Machine-learning estimates, not calculations

We ran surrogate r2SCAN+rVV10 on Fm-3m Cs2ZrCl6(110) on P4/nmm LaOF(100) and found that its ideal work of separation (W_sep) is 0.29 J/m^2. When MgCu2-type HfMo2(110) on top of face-centered cubic Pt(111) is calculated with surrogate r2SCAN+rVV10, the ideal work of separation (W_sep) is 5.9 J/m^2. We ran surrogate r2SCAN+rVV10 on β-Ta2N(11-2-1) on top of hexagonal Ti2InN(0001) and found that its ideal work of separation (W_sep) is 4.79 J/m^2. We ran surrogate r2SCAN+rVV10 on cubic YPd3(111) on top of cubic ScAl3(111) and found that its ideal work of separation (W_sep) is 3.39 J/m^2. When tetragonal Ni2B(211) on top of hexagonal NbSi2(0001) is calculated with surrogate r2SCAN+rVV10, the ideal work of separation (W_sep) is 4.3 J/m^2. We ran surrogate r2SCAN+rVV10 on tetragonal BaHI(001) on top of tetragonal Ba2ZrO4(001) and found that its ideal work of separation (W_sep) is 0.22 J/m^2. We ran surrogate r2SCAN+rVV10 on body-centered cubic V(100) on top of orthorhombic LaRh(010) and found that its ideal work of separation (W_sep) is 2.47 J/m^2. When orthorhombic ScAlO3(100) on top of cubic BeS(100) is calculated with surrogate r2SCAN+rVV10, the ideal work of separation (W_sep) is 1.63 J/m^2. We ran surrogate r2SCAN+rVV10 on hexagonal Mg(10-11) on top of tetragonal CdGeAs2(100) (remark: this method failed a lab check: work of separation) and found that its ideal work of separation (W_sep) is 1.28 J/m^2. When Fm-3m Li2Se(111) on R-3m Bi2Te2S(0001) is calculated with surrogate r2SCAN+rVV10, the ideal work of separation (W_sep) is 0.35 J/m^2. When hexagonal CaAgAs(10-10) on top of tetragonal BaS3(100) is calculated with surrogate r2SCAN+rVV10, the ideal work of separation (W_sep) is 1.49 J/m^2. When NiAs-type RhTe(10-10) on top of cubic PbS(110) is calculated with surrogate r2SCAN+rVV10 (remark: this method failed a lab check: work of separation), the ideal work of separation (W_sep) is 0.71 J/m^2. We ran surrogate r2SCAN+rVV10 on tetragonal PdHg(101) on top of hexagonal NiAs(10-11) and found that its ideal work of separation (W_sep) is 2.01 J/m^2. We ran surrogate r2SCAN+rVV10 on Fm-3m SrS(100) on Fm-3m MgSe(100) and found that its ideal work of separation (W_sep) is 0.41 J/m^2. When cubic MgPd(110) on top of cubic YB12(100) is calculated with surrogate r2SCAN+rVV10, the ideal work of separation (W_sep) is 2.63 J/m^2. We ran surrogate r2SCAN+rVV10 on β-Ta2N(10-10) on top of tetragonal Nb5Si3(100) and found that its ideal work of separation (W_sep) is 4.58 J/m^2. We ran surrogate r2SCAN+rVV10 on face-centered cubic Au(110) on top of orthorhombic Ti6Ge5(011) and found that its ideal work of separation (W_sep) is 3.39 J/m^2. We ran surrogate r2SCAN+rVV10 on tetragonal FeNi(100) on top of hexagonal LiPd(10-11) and found that its ideal work of separation (W_sep) is 2.92 J/m^2. When P-6m2 MoP(10-11) on Fm-3m CaO(100) is calculated with surrogate r2SCAN+rVV10 (remark: this method failed a lab check: work of separation), the ideal work of separation (W_sep) is 1.13 J/m^2. When R-3m Sb(01-15) on Fm-3m K2Pt(110) is calculated with surrogate r2SCAN+rVV10 (remark: this method failed a lab check: work of separation), the ideal work of separation (W_sep) is 0.88 J/m^2. When hexagonal WS2(0001) on top of cubic C(111) is calculated with surrogate r2SCAN+rVV10, the ideal work of separation (W_sep) is 0.77 J/m^2. When orthorhombic Mo2C(010) on top of orthorhombic Si2N2O(110) is calculated with surrogate r2SCAN+rVV10 (remark: this method failed a lab check: work of separation), the ideal work of separation (W_sep) is 2.92 J/m^2. When face-centered cubic Al(111) on top of tetragonal Mo5Si3(100) is calculated with surrogate r2SCAN+rVV10, the ideal work of separation (W_sep) is 3.8 J/m^2. We ran surrogate r2SCAN+rVV10 on Fd-3m Fe3O4(110) on P-4m2 InGaAs2(112) [zincblende (110)] (remark: this method failed a lab check: work of separation) and found that its ideal work of separation (W_sep) is 1.07 J/m^2. We ran surrogate r2SCAN+rVV10 on Pm-3m LaSn3(100) on Fm-3m ErSb(100) and found that its ideal work of separation (W_sep) is 1.07 J/m^2. We ran surrogate r2SCAN+rVV10 on cubic ZrC(100) on top of inverse perovskite Ti3InN(100) and found that its ideal work of separation (W_sep) is 2.73 J/m^2. When hexagonal BaAg5(0001) on top of NaCl-type KI(100) is calculated with surrogate r2SCAN+rVV10 (remark: this method failed a lab check: work of separation), the ideal work of separation (W_sep) is 0.41 J/m^2. We ran surrogate r2SCAN+rVV10 on Pm-3n Nb3Pt(111) on Im-3m Fe(111) and found that its ideal work of separation (W_sep) is 5.51 J/m^2. We ran surrogate r2SCAN+rVV10 on hexagonal SrPd5(10-10) on top of scheelite-type SrZnF4(101) (remark: this method failed a lab check: work of separation) and found that its ideal work of separation (W_sep) is 1.32 J/m^2. When tetragonal Hf2Si(101) on top of rhombohedral RbHoSe2(10-11) is calculated with surrogate r2SCAN+rVV10 (remark: this method failed a lab check: work of separation), the ideal work of separation (W_sep) is 1.11 J/m^2. We ran surrogate r2SCAN+rVV10 on cubic ScPd3(110) on top of tetragonal SnO2(100) (remark: this method failed a lab check: work of separation) and found that its ideal work of separation (W_sep) is 2.18 J/m^2. When body-centered cubic Mo(111) on top of cubic SrTiO3(100) is calculated with surrogate r2SCAN+rVV10 (remark: this method failed a lab check: work of separation), the ideal work of separation (W_sep) is 2.34 J/m^2.